ML estimates (not first-principles results)

Fr3KTl4F16 (P1) / ML-r²SCAN+rVV10 / estimated E$_{gap}$: 3.13 eV
C$_{12}$H$_{16}$Br$_2$O$_2$V (P3) / ML-HSE06 / estimated E$_{gap}$: 3.85 eV
Tl3InS4 (Pmn21) / ML-r²SCAN (remark: without LO-TO splitting) / maximum zone-center phonon frequency (no LO-TO splitting): 324 cm^-1
InCsO$_2$ (Cmce) / ML-HSE06 / high-frequency dielectric constant ε$_∞$: 3.27
Nb$_7$Se$_4$(001) (P2$_1$2$_1$2) / an ML model of the study of adsorption in HSE06+D4 (starting from r²SCAN's structures) / adsorption energy E$_{ads}$ of CH$_3$ calculated using HSE06 with the D4 dispersion correction: 0.04 eV
CsLi2ErV2O8 (P-3m1) / ML-r²SCAN / m$_h$*: 3.9 m_0
GdSi on top of ZnTe (110) / ML-r²SCAN / specific interface energy γ$_i$: -0.27 J/m2
PdRb$_8$I$_6$ (Fm-3m) / ML-r²SCAN+rVV10 / estimated E$_{gap}$: 1.12 eV
amorphous Y65Te24Zr11 oxide / ML-r²SCAN+rVV10 (remark: a learned potential made the glass) / formation energy E$_f$: -3.15 eV per atom
MgGe$_2$ (R-3m) / ML-r²SCAN / formation energy from the elements: -0.04 eV per atom
SrSnO$_3$/Sr$_{0.5}$Pb$_{0.5}$Zr$_{0.25}$Ti$_{0.75}$O$_3$ interface on BaZr$_{0.5}$Ti$_{0.5}$O$_3$(001) / an ML model of a dielectric-dependent hybrid+SOC (remark: this method failed a lab check) / barrier height for holes going from the first layer to the second layer: -1.43 eV
CdCu$_2$SiSeS$_3$ (Cm), I-for-S substitution / ML-HSE06 (remark: further charges may be stable) / (0/-1) charge transition level above the VBM: 2.10 eV